README: all listed values are machine-learned estimates of what the stated method would give and should not be cited as calculations or measurements. Some random noise has been added.

The ML-estimated HSE06 result for the interstitial detachment energy (cost of moving the added interstitial far from the cluster, all species neutral) of a vacancy whose nearest neighbours include two Se in elemental silicon-I with aluminum at an interstitial site attached is 3.77 eV.
For reference, the ML-estimated HSE06 E_bind for neutral pair from neutral constituents (positive if bound) for the Li–Ta complex (Li_i–Ta_i) in zinc blende SiGe (ordered alloy phase) is 0.8 eV.
Applied to a La–In defect pair (La_Si–In_Ge) in zincblende Si₀.₅Ge₀.₅ (F4̄3m, atomically ordered alloy), ML-estimated HSE06 gives the binding energy E_b for neutral pair from neutral constituents (positive = bound) as about 0.9 eV.
When one silver atom in an interstitial position bound to the dopant-decorated vacancy As3V in Ge is treated with ML-estimated HSE06, the incremental binding energy (separate cluster and interstitial minus the combined complex, all neutral) is 3.45 eV.
Checked the ML-estimated HSE06 binding energy of the complex for neutral defects (energy cost of separating the pair) for the Be-Ni pair (Be_{Si}–Ni_{i}) in zinc-blende Si0.5Ge0.5 (chemically ordered alloy) and got 2.0 eV.
Entry for the cobalt interstitial next to copper on a lattice site in α-germanium: ML-estimated HSE06 binding energy (positive if they attract) (between neutral defects) = 1.2 eV.
Density functional theory with ML-estimated HSE06 puts the binding energy (positive if they attract) (between neutral defects) for the Mo<sub>i</sub>–F<sub>Ge</sub> center in germanium at 2.4 eV.
Method: ML-estimated HSE06; property: capture energy (drop in energy on adding one neutral interstitial to the neutral cluster); structure: a single cobalt interstitial held at a cluster of one C substituted next to a vacancy in diamond-cubic germanium (Fd-3m, No. 227); value: 3.8 eV.
The predicted binding energy (positive if they attract) (between neutral defects) for a defect pair of a Fe dopant on a Si site and a Sn dopant on a Ge site in zincblende Si0.5Ge0.5 (F-43m, #216, ordered mixed crystal), using ML-estimated HSE06, is 0.01 eV.
Next is a vacant site bordered by three N and one Zn in substitutional positions in Si (elemental silicon) (remark: all defects neutral), where ML-estimated HSE06 puts the total binding energy at 9.02 eV.
Using ML-estimated HSE06, we find that the stepwise interstitial binding energy for a single gold interstitial added to the vacancy-centred Be3V cluster in diamond-cubic Ge (remark: all defects neutral) is 4.0 eV.
In this work, the interstitial trapping energy (energy before capture minus energy after, neutral charge states throughout) for interstitial fluorine bound to a vacancy whose nearest neighbours include one C in diamond cubic Si (Fd-3m) at the ML-estimated HSE06 level is 2.8 eV.
The binding energy of the complex (energy cost of separating the pair) for neutral defects for the Sb-Co pair (Sb_Si–Co_Ge) in zinc-blende GeSi (F-43m, ordered alloy phase), according to ML-estimated HSE06, is about 1.5 eV.
Entry for interstitial iron bound to a vacancy with three Bi on neighbouring lattice sites in diamond cubic Si (Fd-3m) (remark: all defects neutral): ML-estimated HSE06 interstitial trapping energy = 1.13 eV.
As for one copper atom in an interstitial position added to a cluster of two S substituted next to a vacancy in diamond-cubic germanium, the interstitial trapping energy (energy before capture minus energy after, neutral charge states throughout) with ML-estimated HSE06 comes out at 2.37 eV.
The ML-estimated HSE06 data give the pair binding energy (> 0 is attractive) for neutral pair from neutral constituents for a pair made of Ge-site Be and Au at an interstitial site in zinc blende SiGe (modeled as an ordered alloy) as 1.4 eV.
